# Estimates from a network trained on simulations (not simulated directly)

Q: What does ML-DFT (r2SCAN) give for CuIrNi (space group P4/nmm, No. 129)?
A: The shear modulus is 111 GPa.